compound  functional  remark  total dielectric constant (electronic + ionic)
amorphous Si$_{0.59}$Ti$_{0.41}$O$_x$  ML-r²SCAN  a learned potential made the glass  8
amorphous Al$_{0.53}$Lu$_{0.47}$O$_x$  ML-r²SCAN  a learned potential made the glass  12
amorphous Si$_{0.6}$B$_{0.28}$Al$_{0.12}$O$_{1.8}$  ML-r²SCAN  a learned potential made the glass  3.9
amorphous Ti$_{0.51}$Al$_{0.3}$Zn$_{0.19}$O$_{1.66}$  ML-r²SCAN  a learned potential made the glass  19
amorphous Ni49La40Al11 oxide  ML-r²SCAN  a learned potential made the glass  18
amorphous Si$_{0.62}$Al$_{0.33}$Ca$_{0.05}$O$_{1.78}$  ML-r²SCAN  a learned potential made the glass  5.2
amorphous Si74Co14C12 at 2.445 g/cm³  ML-r²SCAN  a learned potential made the glass  19
HfAlSiON glass (30.3 at.% Hf, 4.9 at.% Al, 2.2 at.% Si, 43.2 at.% O and 19.4 at.% N)  ML-r²SCAN  a learned potential made the glass  20
amorphous SiNH (atomic ratio Si:N:H = 46:20:34, density 2.464 g/cm³)  ML-r²SCAN  a learned potential made the glass  11
amorphous Si$_{0.51}$B$_{0.26}$Zr$_{0.18}$P$_{0.05}$O$_{1.89}$  ML-r²SCAN  a learned potential made the glass  5.5
amorphous B$_{0.38}$Si$_{0.32}$Mg$_{0.3}$O$_{1.51}$  ML-r²SCAN  a learned potential made the glass  5.5
amorphous S86Ge14 oxide  ML-r²SCAN  a learned potential made the glass  6.1
amorphous Ti$_{0.57}$Ca$_{0.22}$Si$_{0.21}$O$_{1.78}$  ML-r²SCAN  a learned potential made the glass  17
amorphous Hf27Cu47N15H11 at 2.580 g/cm³  ML-r²SCAN  a learned potential made the glass  17
amorphous InLaO$_x$ (In:La = 82:18)  ML-r²SCAN  a learned potential made the glass  18
amorphous Si89B6Ta5 oxide  ML-r²SCAN  a learned potential made the glass  4.0
amorphous Sn$_{0.64}$In$_{0.26}$Si$_{0.1}$O$_{1.87}$  ML-r²SCAN  a learned potential made the glass  14
amorphous silicon aluminum oxynitride (Si$_{0.64}$Al$_{0.36}$O$_{0.781}$N$_{0.693}$)  ML-r²SCAN  a learned potential made the glass  8
amorphous Hf$_{0.63}$Nb$_{0.25}$Ge$_{0.12}$O$_{2.12}$  ML-r²SCAN  a learned potential made the glass  18
amorphous Sn55In17Mg14Ga14 oxide  ML-r²SCAN  a learned potential made the glass  14
amorphous S$_{0.66}$Sb$_{0.21}$Hf$_{0.13}$  ML-r²SCAN  a learned potential made the glass  17
amorphous Hf$_{0.51}$La$_{0.39}$Al$_{0.1}$O$_{1.75}$  ML-r²SCAN  a learned potential made the glass  21
amorphous Si$_{0.76}$B$_{0.16}$Al$_{0.08}$O$_x$  ML-r²SCAN  a learned potential made the glass  3.9
amorphous silicon boron hafnium oxynitride (Si$_{0.49}$B$_{0.33}$Hf$_{0.18}$O$_{0.614}$N$_{0.814}$)  ML-r²SCAN  a learned potential made the glass  8